Surrogate-model predictions

crystal & symmetry & system & functional & remark & result \\
\hline
monoclinic HfO2 & - & Co–N defect pair (Co_i–N_O) & estimated HSE & shallow levels aren't counted & (0/-1) level's depth below the conduction band minimum 1.22 eV \\
3C-SiC & F-43m & Co–Pd defect pair (Co_i–Pd_C) & ML-predicted HSE & - & binding energy of the complex (isolated defects minus complex) for Pd_C^{-2} + Co_i^{+1} -> (Pd_C–Co_i)^{-1} 1.67 eV \\